Machine-learning estimates, not calculations

| Compound | Space group | Case | Functional | Remark | Result |
|---|---|---|---|---|---|
| CuAu-I ordered In0.5Ga0.5As | - | Al–vacancy complex (Al_Ga–V_As), ordered alloy | estimated hybrid DFT (HSE06) | - | complex binding energy for Al_Ga^0 + V_As^1+ -> (Al_Ga-V_As)^1+ (positive if bound) 0.06 eV |
| h-BN | - | Cu–Li complex (Cu_i–Li_i) | ML-estimated hybrid DFT (HSE06) | - | complex binding energy for Fermi level at the conduction band minimum (positive if bound) 1.28 eV |
| tetragonal SrTiO3 | - | Bi hopping between interstitial positions, +5 charge state | ML-hybrid DFT (HSE06) | - | migration barrier 2.31 eV |
| Al1 N1 | - | As–Sr complex (As_Al–Sr_Al) | ML-estimated hybrid DFT (HSE06) | - | complex binding energy for As_Al^0 + Sr_Al^1- -> (As_Al-Sr_Al)^1- (positive if bound) 0.42 eV |
| wurtzite GaN | P63mc | C on Ga's site next to Ta on Ga's site | ML-estimated hybrid DFT (HSE06) | - | complex binding energy for C_Ga^1+ + Ta_Ga^0 + e⁻ -> (C_Ga-Ta_Ga)^0 (positive if bound) 1.12 eV |
| monoclinic ZrO2 | - | Ba–Be complex (Ba_Zr–Be_i) | estimated hybrid DFT (HSE06) | - | complex binding energy for Ba_Zr^0 + Be_i^2+ -> (Ba_Zr-Be_i)^2+ (positive if bound) 0.4 eV |
| As1 Ga1 | - | Sn atom occupying a Ga lattice site next to a vanadium interstitial defect | surrogate hybrid DFT (HSE06) | - | complex binding energy for Sn_Ga^1+ + vanadium_i^2+ -> (Sn_Ga-vanadium_i)^3+ (positive if bound) -0.63 eV |
| monoclinic HfO2 | P21/c | Br–Sn complex (Br_O–Sn_Hf) | estimated hybrid DFT (HSE06) | - | complex binding energy for Br_O^1+ + Sn_Hf^0 -> (Br_O-Sn_Hf)^1+ (positive if bound) 0.46 eV |
| β-Ga2O3 | - | Sb hopping between interstitial positions, +1 charge state | ML-estimated DFT (r2SCAN) | - | migration barrier 0.55 eV |
| cubic Y2O3 | Ia-3 | As–P complex (As_O–P_O) | surrogate hybrid DFT (HSE06) | shallow levels aren't counted | trap level E_t − E_v (4+/2+) 2.13 eV |
| diamond (C) | - | Lu–P complex (Lu_C–P_C) | ML-predicted hybrid DFT (HSE06) | - | complex binding energy for neutral pair from neutral constituents (positive if bound) 2.63 eV |
| bixbyite In2O3 | Ia-3 | Mo–Sr complex (Mo_In–Sr_In) | ML-estimated hybrid DFT (HSE06) | shallow levels aren't counted | trap depth E_c − E_t (2+/1+) 0.59 eV |